Compound, Space group, Case, Method, Result
CrThTaO6, P42nm, at 300 K, ML-r2SCAN+U, isotopically pure lattice thermal conductivity 6.7 W/(m K)
RaMg2V2O8, Pccn, at 300 K, ML-r²SCAN, isotopically pure lattice thermal conductivity 1.97 W/(m K)
scandium iridium oxide Sc2IrO5, "C2/c, monoclinic", at 300 kelvin, ML-r²SCAN, isotopically pure lattice thermal conductivity 10.8 W/(m K)
magnesium bismuth oxide Mg2Bi2O5, "P-1, triclinic", temperature: 300, ML-r²SCAN, mean lattice thermal conductivity with one isotope of each element at 300 K by the Boltzmann equation in r2SCAN 2.53 W/(m K)
Ba9LaAl6B6SbO30, R-3, temperature: 300, ML-r²SCAN, mean lattice thermal conductivity with one isotope of each element at 300 K by the Boltzmann equation in r2SCAN 1.57 W/(m K)
lithium silver gallium oxide LiAgGa2O4, "I-4, tetragonal", -, ML-r²SCAN, mean lattice thermal conductivity with one isotope of each element at 300 K by the Boltzmann equation in r2SCAN 4.2 W/(m K)
AgCsMgGeS4, "I-4, tetragonal", temperature: 300, ML-r2SCAN+rVV10, mean lattice thermal conductivity with one isotope of each element at 300 K by the Boltzmann equation in r2SCAN 0.95 W/(m K)
SrP2O6, C2/c, at 300 K, ML-r²SCAN, isotopically pure lattice thermal conductivity 2.13 W/(m K)
CaRuO4, I41/amd, at 300 K, ML-r²SCAN, isotopically pure lattice thermal conductivity 2.78 W/(m K)
calcium silver tantalum sulfide CaAgTaS4, "Cmcm, orthorhombic", at 300 kelvin, ML-r2SCAN+rVV10, isotopically pure lattice thermal conductivity 0.88 W/(m K)
lanthanum niobium vanadium oxide La8Nb7VO32, "P2, monoclinic", at 300 kelvin, ML-r2SCAN+U, isotopically pure lattice thermal conductivity 1.78 W/(m K)
CoIn4B2O10, P21/c, at 300 K, ML-r2SCAN+U, isotopically pure lattice thermal conductivity 5.1 W/(m K)
zinc hafnium nitride ZnHfN2, "R-3m, rhombohedral", temperature: 300, ML-r2SCAN+rVV10, mean lattice thermal conductivity with one isotope of each element at 300 K by the Boltzmann equation in r2SCAN 6.8 W/(m K)
calcium platinum oxide Ca2Pt3O8, "P1, triclinic", temperature: 300, ML-r²SCAN, mean lattice thermal conductivity with one isotope of each element at 300 K by the Boltzmann equation in r2SCAN 14.6 W/(m K)
BiMn3(FeO3)4, "C2, monoclinic", at 300 kelvin, ML-r2SCAN+U, isotopically pure lattice thermal conductivity 3.9 W/(m K)
CeGa6O12, P1, temperature: 300, ML-r²SCAN, mean lattice thermal conductivity with one isotope of each element at 300 K by the Boltzmann equation in r2SCAN 3.13 W/(m K)
strontium zinc oxide SrZnO2, "P3_121, trigonal", at 300 kelvin, ML-r²SCAN, isotopically pure lattice thermal conductivity 2.39 W/(m K)
rubidium beryllium oxide Rb2Be2O3, "I2_13, cubic", temperature: 300, ML-r²SCAN, mean lattice thermal conductivity with one isotope of each element at 300 K by the Boltzmann equation in r2SCAN 1.80 W/(m K)
Ba2Zn2As2O, "C2/m, monoclinic", at 300 kelvin, ML-r²SCAN, isotopically pure lattice thermal conductivity 2.37 W/(m K)
KY3O4F2, P-3m1, at 300 K, ML-r²SCAN, isotopically pure lattice thermal conductivity 5.5 W/(m K)
perovskite BiRhO3, -, -, ML-r²SCAN, mean lattice thermal conductivity with one isotope of each element at 300 K by the Boltzmann equation in r2SCAN 4.2 W/(m K)
BiFeO3, Pmc21, at 300 K, ML-r²SCAN, isotopically pure lattice thermal conductivity 2.64 W/(m K)
sodium silver molybdenum oxide NaAgMoO4, "Imma, orthorhombic", at 300 kelvin, ML-r²SCAN, isotopically pure lattice thermal conductivity 1.14 W/(m K)
cadmium copper phosphide CdCuP, "Pna2_1, orthorhombic", temperature: 300, ML-r²SCAN, mean lattice thermal conductivity with one isotope of each element at 300 K by the Boltzmann equation in r2SCAN 1.18 W/(m K)